Estimates, from a fitted model

Each compound, then its ML-estimated lattice constant a [Å]
ZrCoSi (P-62m), 6.42
LuTiO (lutetium titanium oxide) (P4/nmm), 3.673
Cd0.5Zn2.5As2 (cadmium zinc arsenide) (I41/acd), 10.55
CoTa4S8 (cobalt tantalum sulfide) (P63/mmc), 5.913
EuTeO3 (Pm-3m), 4.969
RbAl0.3Te1.7O6 (Fd-3m), 11.14
Ag0.57Ge0.43 (P63/mmc), 6.015
Sr6Sm2Mo3O18 (strontium samarium molybdenum oxide) (R-3m), 7.03
Cu2ZnSn0.35Ge0.65Se4 (I-4), 5.658
Nb-W compound Nb0.98W0.02 (Im-3m), 3.275
BaPr0.6Y1.4PdO5 (P4/mbm), 6.96
HoTe2O4Br (P4/mmm), 4.578
Ga2Na2As2O7 (P-3m1), 5.986
N2H8RuBr6 (Fm-3m), 9.21
CaH4N2 (I41/acd), 6.300
Cr3V2Fe3O12 (Ia-3d), 9.96
CoPH4ClO4 (P63), 7.69
Sr3P2 (Ia-3), 9.57
SrNi2As2O8 (I41cd), 5.797
Cd0.98Al0.02Cr2Se3.93 (cadmium aluminum chromium selenide) (Fd-3m), 11.02
Fe3Cu0.7Si0.3N0.86 (Pm-3m), 4.865
Sc2AsTe0.5Se0.5 (P63/mmc), 3.988
Si0.84Sn0.16Tl2Hg4 (R-3m), 8.88
Zr4Os2N0.85C0.15 (Fd-3m), 12.61
HoFe2BrO4 (P4/mmm), 4.006
SmFe2B2C (I4/mmm), 3.586
Al-Ni-Y compound Al3NiY10 (P63/mmc), 9.58
Lu-Co compound LuCo5 (P6/mmm), 4.787
Cu1.38Pd1.62Sn2S2 (copper palladium tin sulfide) (R-3m), 5.007
Rb2SnBi2Te6 (rubidium tin bismuth telluride) (P-3), 7.96
Y-V-In compound YV2In10 (I4/mmm), 8.16
Eu0.9Sr0.1O (europium strontium oxide) (Fm-3m), 6.178